Estimates from a network trained on simulations for real and hypothetical materials (not first-principles results):

monolayer InSe on Sc(0001) was studied in ML-r2SCAN+rVV10, where its unrelaxed work of separation W_sep equals 5.61 J/m².